# Output of a DFT surrogate for materials that may not exist

crystal, functional, remark, modulus of elasticity [GPa]
CaZrNbOx glass (Ca:Zr:Nb = 57:27:16), ML-r2SCAN+rVV10, a learned potential made the glass, 88